Estimates for ideal, clean interfaces

Compound	Theory	Remark	Interfacial work of separation [J m⁻²]
film of hexagonal Cd(10-10) on cubic Ni3Si(110)	surrogate r2SCAN+rVV10	-	3.1
film of cubic Pb(100) on cubic GdSb(100)	surrogate r2SCAN+rVV10	-	0.9
film of cubic Al(111) on cubic TiTc(111)	surrogate r2SCAN+rVV10	-	4.3
film of cubic Si(110) on cubic BaF2(111)	surrogate r2SCAN+rVV10	-	0.8
Ca(111) on CoSi(110) (FeSi structure)	surrogate r2SCAN+rVV10	this method has passed no lab check, and failed one on pairs that react	2.5
film of orthorhombic V3B4(001) on tetragonal Nb3B2(100)	surrogate r2SCAN+rVV10	-	5.3
film of cubic ScPt3(111) on tetragonal ZrAl3(001)	surrogate r2SCAN+rVV10	-	4.1
film of rhombohedral Y2C(0001) on cubic RuTe2(111)	surrogate r2SCAN+rVV10	this method failed a lab check: work of separation	2.7
film of orthorhombic InPO4(011) on hexagonal AlN(11-20)	surrogate r2SCAN+rVV10	-	1.5
film of cubic Na3OCl(110) on orthorhombic LaGaO3(001)	surrogate r2SCAN+rVV10	-	0.8
film of orthorhombic Pt2Ge3(100) on hexagonal AlN(10-10)	surrogate r2SCAN+rVV10	this method failed a lab check: work of separation	1.8
film of monoclinic Ni3Sn4(001) on rhombohedral LiCoO2(10-14)	surrogate r2SCAN+rVV10	this method failed a lab check: work of separation	1.4
Pm-3m NdCd(100) on P42/ncm AuI(001)	surrogate r2SCAN+rVV10	this method failed a lab check: work of separation	1.5
film of orthorhombic CoB(110) on tetragonal Bi2OS2(001)	surrogate r2SCAN+rVV10	this method failed a lab check: work of separation	1.2
Im-3m K(100) on Fm-3m Ag(111)	surrogate r2SCAN+rVV10	-	0.9
film of cubic TaIr3(100) on monoclinic CoGe(001)	surrogate r2SCAN+rVV10	-	4.8
film of cubic Rh(110) on W(100) [Im-3m]	surrogate r2SCAN+rVV10	-	5.9
film of W(110) [Im-3m] on orthorhombic Cu3Sn(001)	surrogate r2SCAN+rVV10	-	3.3
film of cubic Ir(111) on hexagonal Hf5Si3(10-10)	surrogate r2SCAN+rVV10	-	5.6
film of cubic RuAl(100) on cubic Ag2O(100)	surrogate r2SCAN+rVV10	this method failed a lab check: work of separation	4
film of orthorhombic ScGe(010) on rhombohedral Ti8C5(01-12)	surrogate r2SCAN+rVV10	-	2.2
Be(0001)/wolframite-type InTaO4(−111)	surrogate r2SCAN+rVV10	this method failed a lab check: a work of adhesion's change between two substrates	1.5
film of tetragonal Mo2N(100) on orthorhombic Cu3Al(001)	surrogate r2SCAN+rVV10	-	2.9
Pt3Sn(111) on RhSi(110) (FeSi structure)	surrogate r2SCAN+rVV10	this method has passed no lab check, and failed one on pairs that react	2.9
P42/mnm IrO2(110) on Pnma FeB(110)	surrogate r2SCAN+rVV10	-	3.3
film of hexagonal Ru(10-10) on tetragonal NbAs(001)	surrogate r2SCAN+rVV10	-	5.3
film of HfO2(210) [Pca2_1] on cubic BeSe(110)	surrogate r2SCAN+rVV10	-	1.2
film of hexagonal Hf3Al3C5(0001) on hexagonal Ti(0001)	surrogate r2SCAN+rVV10	-	3.4
film of tetragonal NbGa3(112) on cubic Nb3Te(110)	surrogate r2SCAN+rVV10	-	4.2
TiAl(101)/anti-CdI2-type Nb2C(01−12)	surrogate r2SCAN+rVV10	this method has passed no lab check, and failed one on pairs that react	3.3
Cmcm VB(001) on I41/amd NbBO4(100)	surrogate r2SCAN+rVV10	this method failed a lab check: work of separation	2.2
Ag(001)/Al2O3(11−20) (corundum type)	surrogate r2SCAN+rVV10	this method failed a lab check: a work of adhesion's change between two substrates	0.9